{"formula": "junction between Si0.3125Ge0.65625Sn0.03125 and SiGe (75% Ge), strained to Si0.25Ge0.75 (001)", "xc": "ML-HSE06 + SOC", "remark": "this method failed a lab check", "electron barrier from the first layer into the second [eV]": 0.02}
{"formula": "ZnO/Al0.375Ga0.625N on GaN(0001)", "xc": "ML-HSE06 + SOC", "remark": "this method failed a lab check", "electron barrier from the first layer into the second [eV]": 0.80}
{"formula": "junction between AlGaAs (12.5% Al) and Zn0.5Mg0.5S0.875Te0.125, strained to GaAs (110)", "xc": "ML-HSE06 + SOC", "remark": "this method failed a lab check", "electron barrier from the first layer into the second [eV]": 0.14}
{"formula": "junction between InGaAs (81.25% In) and In0.3125Al0.6875As0.5625Sb0.4375, strained to GaSb (001)", "xc": "ML-HSE06 + SOC", "remark": "this method failed a lab check", "electron barrier from the first layer into the second [eV]": 1.05}